These calculated values have been blurred a little, so none is exact

approximate HSE06 predicts that a single O interstitial immediately neighbouring substitutional Ti on the Hf site in polar orthorhombic HfO2 (remark: Ti_Hf–O_i(-6) may not be converged) has a binding energy for Ti_Hf(-2) + O_i(-2) + 2 e⁻ → Ti_Hf–O_i(-6) of -0.35 eV.

approximate HSE06 gives the Si_Ga-Si_Ga complex in β-Ga2O3 a binding energy for all-neutral constituents of -0.47 eV.